- SnZnCu2SeS3 (P1, #1), cobalt-for-copper substitution (CoCu): ML-HSE06 (remark: further charges may be stable) (0/+) donor level above the valence band 0.90 eV
- Sr2Nd2O5 (Cmce), (100) surface: ML-r2SCAN (remark: 4f levels left out) valence band maximum below the vacuum level 3.74 eV
- ZnPtF6 (01-12) (R-3) with a KO (110) (Cmce) overlayer, coincidence cell 2: ML-r²SCAN+rVV10 with HSE06 band edges valence band discontinuity ΔE_v (positive if higher in the film) 2.65 eV
- FeSb3O6 (R3c, #161), at a temperature of 300 K: ML-r²SCAN+U κ_L (isotopically pure) 1.96 W m⁻¹ K⁻¹
- BeSb2 (beryllium antimonide) (I4122, #98): ML-r²SCAN+rVV10 directionally averaged lattice thermal conductivity κ_l at 300 K for a monoisotopic composition (Peierls–Boltzmann equation, r2SCAN) 6.6 W m⁻¹ K⁻¹
- CsICl2 (11-20) (R-3m) with an YPO4 (100) (I41/amd) overlayer: ML-r²SCAN+rVV10 with HSE06 band edges valence band discontinuity ΔE_v (positive if higher in the film) -1.45 eV
- Mn-Hf compound MnHf12 (Im-3, #204), (110) slab: ML-r2SCAN vacuum work function 3.64 eV
- Mg-In-Ga compound Mg2InGa4 (P1, #1): ML-r2SCAN E_form -0.08 eV/atom